Cr16AlTi15 (Amm2) by ML-PBEsol => formation energy -0.02 eV/atom
a-Hf<sub>31.5</sub>Y<sub>5.1</sub>O<sub>48.8</sub>N<sub>14.6</sub> by ML-r²SCAN+rVV10 (remark: a learned potential made the glass) => density 9.16 g/cm³
Er(OH)Se (Pnnm), Li interstitial (Li<sub>i</sub>) by ML-r²SCAN with HSE06 band edges (remark: further charges may be stable; 4f levels left out) => transition level above valence band (+1/0) 3.17 eV
Al<sub>3</sub>V<sub>4</sub>SnPd<sub>8</sub> (P4/mmm), (001) face by ML-PBEsol => surface energy 1.47 J/m2
Pb<sub>2</sub>PdMoO<sub>6</sub> (P2<sub>1</sub>/m), migration of the O vacancy, ion charge: -2, path: the easiest by ML-r²SCAN on a learned potential's paths => migration barrier 0.61 eV
Ru<sub>4</sub>Al<sub>3</sub>Si (P4/mmm) by ML-LDA => bulk modulus 252 GPa
MgCrO4 (Cmcm) by ML-HSE06 => electronic permittivity 3.46
La<sub>2</sub>Nb<sub>2</sub>O<sub>7</sub>Br<sub>2</sub> (P4<sub>2</sub>/m), O vacancy (V<sub>O</sub>), defect formation energy minimized over growth conditions by ML-r²SCAN with HSE06 band edges (remark: further charges may be stable) => formation energy with Fermi level in mid gap -0.29 eV
LiMn2AlAs4Os (P-1) by ML-r2SCAN => estimated band gap 0.00 eV
1L ZrS<sub>2</sub> contacted by ZrC(100) by ML-r²SCAN+rVV10 with HSE06 band edges (remark: this method failed a lab check) => electron barrier 0.27 eV
amorphous Ge4Te49Se47 by ML-r²SCAN+rVV10 (remark: a learned potential made the glass) => formation energy 0.07 eV/atom
RuSc on an amorphous ZrO<sub>2</sub> substrate by ML-r2SCAN (remark: a learned potential made the glass) => unrelaxed work of separation 4.21 J/m²
Cs<sub>2</sub>Mo<sub>3</sub>Se<sub>10</sub> (C2/c) by ML-r²SCANh (remark: without LO-TO splitting) => highest zone-center phonon 349 cm-1
interface of Ba<sub>0.5</sub>Ca<sub>0.5</sub>Zr<sub>0.5</sub>Hf<sub>0.5</sub>O<sub>3</sub> with Ba<sub>0.5</sub>Sr<sub>0.5</sub>TiO<sub>3</sub>, (001) orientation, at the in-plane lattice constant of SrTiO<sub>3</sub> by an ML model of a dielectric-dependent hybrid + SOC (remark: this method failed a lab check) => hole barrier from the first layer into the second -0.73 eV
1L ZrSe<sub>2</sub> contacted by Ti(11-20) by ML-r²SCAN+rVV10 with HSE06 band edges (remark: this method failed a lab check) => electron barrier 0.53 eV
a-Hf<sub>24.7</sub>Nb<sub>5.1</sub>Ba<sub>4.1</sub>O<sub>66.2</sub> by ML-r²SCAN+rVV10 (remark: a learned potential made the glass) => Young's modulus 115 GPa